Compound & Space group & Functional & Result \\
\hline
monoclinic MgSn$_{5}$Te$_{6}$ & C2/m & ML-r2SCAN+rVV10 & estimated direct band gap with SOC 0.20 eV \\
monoclinic Cu$_{2}$Mn$_{2}$O$_{12}$Pb$_{3}$ & Cc & ML-hybrid DFT (HSE06) & net magnetization 0.106 Bohr magnetons per atom \\
orthorhombic Au$_{3}$Cu$_{4}$Ge$_{4}$ & Immm & ML-DFT (r2SCAN) & lowest plasmon energy 14.3 eV \\
Nb$_{5}$B$_{6}$(010) [Cmmm] grown on AuSn(10$\bar{1}$1) [P6$_{3}$/mmc] & - & ML-r2SCAN+rVV10 & contact potential -0.49 eV \\